Q: What does ML-r2SCAN give for the (001) surface of Rb5Te3 [I4/m]?
A: The IP is 3.0 eV.

Q: What does ML-r2SCAN give for the (101) facet of SiBr4 (silicon tetrabromide) [I-42m]?
A: The IP is 7.5 eV.

Task: estimate the ML-r2SCAN result for the Cd2Zn4LaAsO6 (22-1) surface [P21].
Answer: IP 4.8 eV

Q: What does ML-r2SCAN+U+rVV10 give for the (10-1) surface of NiGeO2 [P21]?
A: The IP is 5.5 eV.

Q: What does ML-r2SCAN give for the KH2Br (101) surface [Pmmn]?
A: The IP is 6.4 eV.

Task: estimate the ML-r2SCAN+D4 result for the SnAlTe (0001) surface [R-3m].
Answer: IP 4.3 eV

Task: estimate the ML-r2SCAN+rVV10 result for the (430) surface of K2Rb4Cd3SeS5 [Pna21].
Answer: IP 3.5 eV

Q: What does ML-r2SCAN give for the (110) surface of InAl2P3 [Cmc21]?
A: The IP is 5.9 eV.

Q: What does ML-r2SCAN+rVV10 give for the PbSbSSeI (0001) surface [P321]?
A: The IP is 5.9 eV.

Task: estimate the ML-r2SCAN+rVV10 result for the BeBa4HgTe6 (103) surface [P-421m].
Answer: IP 4.4 eV

Q: What does ML-r2SCAN give for the MoTa7SnLa7O32 (-211) surface [P1]?
A: The IP is 5.1 eV.

Task: estimate the ML-r2SCAN+rVV10 result for the TiCs2Sb2O6 (01-18) surface [R-3m].
Answer: IP 4.5 eV